Learned estimates of DFT results for possibly hypothetical materials (not calculations).

With ML-r2SCAN+rVV10 with HSE06 band edges, we obtain for Immm RbO(001) on Pm-3m PbTiO3(110) a valence band lineup (RbO measured from PbTiO3) of 1.71 eV.
With ML-r2SCAN+rVV10 with HSE06 band edges, we obtain for the orthorhombic BaMgF4(010)/cubic Rb2S(111) interface a valence band lineup (BaMgF4 measured from Rb2S) of -5.63 eV.
Calculations on the rhombohedral TeO3(01-12)/rhombohedral Ga7Te10(01-12) interface with ML-r2SCAN+rVV10 with HSE06 band edges yield a valence band lineup (TeO3 measured from Ga7Te10) of -2.73 eV.
Calculations on Fm-3m Na2S(110) on P-4m2 AlGaAs2(100) [zincblende (110)] with ML-r2SCAN+rVV10 with HSE06 band edges yield a valence band lineup (Na2S measured from AlGaAs2) of -2.36 eV.
With ML-r2SCAN+rVV10 with HSE06 band edges, we obtain for R-3m Al4C3(0001) on Fm-3m Na2Se(110) a valence band lineup (Al4C3 measured from Na2Se) of 1.13 eV.
With ML-r2SCAN+rVV10 with HSE06 band edges, we obtain for the tetragonal BaHCl(001)/orthorhombic Si2N2O(110) interface a valence band lineup (BaHCl measured from Si2N2O) of 0.34 eV.
With ML-r2SCAN+rVV10 with HSE06 band edges, we obtain for the TiO2(101) [I41/amd]/orthorhombic Sr2SnS4(010) interface a valence band lineup (TiO2 measured from Sr2SnS4) of -2.08 eV.
Calculations on the cubic CsPbCl3(100)/orthorhombic Sr2Ta2O7(010) interface with ML-r2SCAN+rVV10 with HSE06 band edges yield a valence band lineup (CsPbCl3 measured from Sr2Ta2O7) of 2.66 eV.
Calculations on the monoclinic GdTaO4(001)/monoclinic Pb2O3(100) interface with ML-r2SCAN+rVV10 with HSE06 band edges (remark: 4f levels left out) yield a valence band lineup (GdTaO4 measured from Pb2O3) of -1.45 eV.
With ML-r2SCAN+rVV10 with HSE06 band edges, we obtain for the trigonal SiO2(01-11)/monoclinic YTaO4(11-1) interface a valence band lineup (SiO2 measured from YTaO4) of -0.73 eV.
With ML-r2SCAN+rVV10 with HSE06 band edges, we obtain for the orthorhombic Sr2Ge(001)/monoclinic Ba3As14(010) interface a valence band lineup (Sr2Ge measured from Ba3As14) of 0.95 eV.
With ML-r2SCAN+rVV10 with HSE06 band edges, we obtain for the cubic Cu2O(110)/orthorhombic GeSe(001) interface a valence band lineup (Cu2O measured from GeSe) of -0.21 eV.
With ML-r2SCAN+rVV10 with HSE06 band edges, we obtain for the cubic ZnS(110)/orthorhombic FeAs2(010) interface a valence band lineup (ZnS measured from FeAs2) of -0.87 eV.
Calculations on P63mc BeO(10-10) on P-3m1 MgO2H2(0001) with ML-r2SCAN+rVV10 with HSE06 band edges yield a valence band lineup (BeO measured from MgO2H2) of -1.26 eV.
With ML-r2SCAN+rVV10 with HSE06 band edges, we obtain for the orthorhombic ZrGeTe4(010)/cubic CaF2(110) interface a valence band lineup (ZrGeTe4 measured from CaF2) of 4.35 eV.
With ML-r2SCAN+rVV10 with HSE06 band edges, we obtain for I222 Ag2BaSnS4(010) on I4/mmm Ba2SnO4(001) a valence band lineup (Ag2BaSnS4 measured from Ba2SnO4) of 0.80 eV.
With ML-r2SCAN+rVV10 with HSE06 band edges, we obtain for the tetragonal InGaP2(112) [zincblende (110)]/tetragonal CuGaS2(103) interface a valence band lineup (InGaP2 measured from CuGaS2) of 0.16 eV.
Calculations on the hexagonal YCuO2(11-20)/tetragonal Si3Ge(110) [diamond structure (100)] interface, coincidence cell 2 with ML-r2SCAN+rVV10 with HSE06 band edges yield a valence band lineup (YCuO2 measured from Si3Ge) of -1.84 eV.
With ML-r2SCAN+rVV10 with HSE06 band edges, we obtain for R-3m NaLuS2(10-14) on Pa-3 PtAs2(110) a valence band lineup (NaLuS2 measured from PtAs2) of -1.24 eV.
With ML-r2SCAN+rVV10 with HSE06 band edges, we obtain for the rhombohedral La4Ti3O12(10-14)/rhombohedral CuGaO2(01-12) interface a valence band lineup (La4Ti3O12 measured from CuGaO2) of -1.82 eV.
With ML-r2SCAN+rVV10 with HSE06 band edges, we obtain for the cubic NiO(100)/cubic ScNiSb(110) interface a valence band lineup (NiO measured from ScNiSb) of -2.13 eV.
With ML-r2SCAN+rVV10 with HSE06 band edges, we obtain for P-31m BaSb2O6(11-20) on P63/mmc WSe2(0001) a valence band lineup (BaSb2O6 measured from WSe2) of -3.32 eV.
Calculations on Fm-3m LiBr(100) on I4/mcm AgAuF4(100) with ML-r2SCAN+rVV10 with HSE06 band edges yield a valence band lineup (LiBr measured from AgAuF4) of 0.63 eV.
Calculations on P-3m1 CaMg2As2(0001) on P4/nmm BiOF(001) with ML-r2SCAN+rVV10 with HSE06 band edges yield a valence band lineup (CaMg2As2 measured from BiOF) of 3.91 eV.
Calculations on the orthorhombic LaRhO3(100)/hexagonal CaIn2P2(10-10) interface with ML-r2SCAN+rVV10 with HSE06 band edges yield a valence band lineup (LaRhO3 measured from CaIn2P2) of -1.80 eV.
With ML-r2SCAN+rVV10 with HSE06 band edges, we obtain for the rhombohedral InSe(0001)/tetragonal SnO2(110) interface, coincidence cell 4 a valence band lineup (InSe measured from SnO2) of 2.95 eV.
Calculations on the orthorhombic Bi2Al4O9(010)/rhombohedral RbNdS2(0001) interface with ML-r2SCAN+rVV10 with HSE06 band edges (remark: 4f levels left out) yield a valence band lineup (Bi2Al4O9 measured from RbNdS2) of -2.46 eV.
With ML-r2SCAN+rVV10 with HSE06 band edges, we obtain for the cubic CdS(110)/LaTeF(001) [P4/nmm] interface a valence band lineup (CdS measured from LaTeF) of -0.53 eV.
Calculations on Fm-3m KBr(100) on Ia-3 Mg3P2(110) with ML-r2SCAN+rVV10 with HSE06 band edges yield a valence band lineup (KBr measured from Mg3P2) of -2.73 eV.
With ML-r2SCAN+rVV10 with HSE06 band edges, we obtain for the cubic Si(110)/orthorhombic LaScO3(100) interface a valence band lineup (Si measured from LaScO3) of 3.72 eV.
With ML-r2SCAN+rVV10 with HSE06 band edges, we obtain for Fm-3m SrS(100) on P42/nmc ZrO2(001) a valence band lineup (SrS measured from ZrO2) of 2.82 eV.
Calculations on the hexagonal WSe2(0001)/cubic CuI(110) interface with ML-r2SCAN+rVV10 with HSE06 band edges yield a valence band lineup (WSe2 measured from CuI) of 0.44 eV.